crystal, space group, system, functional, remark, result
InAl26As27, F-43m, (110) surface, ML-DFT-r2SCAN, -, E_vac − E_VBM 5.62 eV
Th4ScSn2S5O5, I4/mmm, -, ML-r²SCAN+rVV10, -, modulus of elasticity in shear 45.2 GPa
crystalline Zr3Nb on amorphous SiO2, -, -, ML-DFT-r2SCAN, a learned potential made the glass, work per unit area to separate the interface without relaxation 3.28 J/m^2
ZrS2 monolayer contacted by HfSiS, -, -, ML-r²SCAN+rVV10, -, energy per unit area to separate the interface into unrelaxed slabs 0.27 J/m^2
Ga3MgCa, Cmcm, -, ML-DFT-r2SCAN, -, plasma frequency 4.48 eV
amorphous silicon zirconium oxide (Si0.68Zr0.32O2), -, -, ML-r²SCAN+rVV10, a learned potential made the glass, density 3.11 g/cm3
interface between Ni3Y and HfO2, -, -, ML-DFT-r2SCAN, a learned potential made the glass; this method failed a lab check, gate electrode EWF 3.66 eV
Mo solute in Ir at 600 K, -, -, ML-DFT-r2SCAN, -, GB segregation free energy -0.16 eV